Estimated by a model fitted to DFT

orthorhombic Ir$_{2}$Si(010) on W(110) (Im-3m) / ML-predicted r2SCAN+rVV10 / work of separation W$_{sep}$ 6.1 J/m2
cubic Cu(110) on orthorhombic InOF(101) / ML-predicted r2SCAN+rVV10 (remark: this method failed a lab check: work of separation) / work of separation W$_{sep}$ 1.3 J/m2
trigonal CaMg$_{2}$N$_{2}$(10-11) on monoclinic GdTaO$_{4}$(11-1) / ML-predicted r2SCAN+rVV10 / work of separation W$_{sep}$ 1.1 J/m2
P42/mnm SnO2(100) on I41/amd GdVO4(100) / ML-predicted r2SCAN+rVV10 / work of separation W$_{sep}$ 0.7 J/m2